Values estimated by a neural network for known or invented materials.

1. Li7NbO6 (R3): ML-r²SCAN effective mass of holes 2.90 m_0
2. AcCs2O6VZn (P2_1/c, No. 14): ML-r²SCAN effective mass of holes 7.2 m_0
3. Cl5KPb2 (C2/c, No. 15): ML-r2SCAN+rVV10 effective mass of holes 2.12 m_0
4. ordered Ga0.5In0.5PS3 (P-1, No. 2): ML-r2SCAN+rVV10 effective mass of holes 1.27 m_0
5. Co2O4Te (Fd-3m, No. 227): ML-r2SCAN+U effective mass of holes 3.20 m_0
6. H9O7Pt (Fdd2, No. 43): ML-r2SCAN+rVV10 effective mass of holes 13.6 m_0
7. Cl2F5Hg2Rb3 (I4/mmm, No. 139): ML-r2SCAN+rVV10 effective mass of holes 1.96 m_0
8. H3Al(BO3)2 (P-1): ML-r²SCAN effective mass of holes 8.6 m_0
9. CsHo2S4Tl (Pnma, No. 62): ML-r2SCAN+rVV10 effective mass of holes 0.92 m_0
10. InRh3S10 (P1, No. 1): ML-r2SCAN+rVV10 effective mass of holes 1.60 m_0
11. AsHK4O5 (Pnma, No. 62): ML-r²SCAN effective mass of holes 23.0 m_0
12. AlCuMgTe3 (Cmc2_1, No. 36): ML-r2SCAN+rVV10 effective mass of holes 0.70 m_0
13. C18H15LiV4O4 (P-1): ML-r2SCAN+rVV10 effective mass of holes 17.3 m_0
14. As2Ca2FrKS8 (Cm, No. 8): ML-r2SCAN+rVV10 effective mass of holes 1.81 m_0
15. MgCdIn4Se4S4 (R-3m): ML-r2SCAN+rVV10, averaged at 300 K mean hole effective mass m_h* 1.25 m_0
16. Ni2O18P4SrV2 (Pm, No. 6): ML-r2SCAN+U effective mass of holes 5.9 m_0
17. Br6CrIn2Tl (P2_1/c, No. 14): ML-r2SCAN+U+rVV10 effective mass of holes 1.04 m_0
18. CdNpI6 (P-31m): ML-r2SCAN+rVV10 effective mass of holes 2.26 m_0
19. AgBr6Na2Y (Cmmm, No. 65): ML-r2SCAN+rVV10 effective mass of holes 1.64 m_0
20. C4H8AsOPS2 (P-1, No. 2): ML-r2SCAN+rVV10 effective mass of holes 4.9 m_0
21. Br9Fr2Ge2RbXe (Cm, No. 8): ML-r2SCAN+rVV10 effective mass of holes 0.216 m_0
22. C4H6O6Mg (P2_1/c, No. 14): ML-r2SCAN+rVV10 effective mass of holes 5.7 m_0
23. F8O5Tb6 (P2_1/c, No. 14): ML-r²SCAN effective mass of holes 4.0 m_0
24. Ag2K2NpTe4 (C2/m, No. 12): ML-r2SCAN+rVV10 effective mass of holes 0.88 m_0
25. BeLi4N4Se4Sr7 (P4/mmm, No. 123): ML-r²SCAN effective mass of holes 1.16 m_0
26. GeNa3S7Y3 (P-31c, No. 163): ML-r2SCAN+rVV10 effective mass of holes 1.62 m_0
27. FO3TeYb (P-3m1, No. 164): ML-r²SCAN effective mass of holes 4.8 m_0
28. Ag4F7La (C2/m, No. 12): ML-r2SCAN+rVV10 effective mass of holes 6.6 m_0
29. Sr2CdO3 (P21): ML-r²SCAN effective mass of holes 2.84 m_0
30. BiCo3O8 (C2/m, No. 12): ML-r2SCAN+U effective mass of holes 3.03 m_0
31. Sr2Zn3O5 (Immm): ML-r²SCAN effective mass of holes 1.15 m_0
32. AlO5SbSr2 (Pna2_1, No. 33): ML-r²SCAN effective mass of holes 4.5 m_0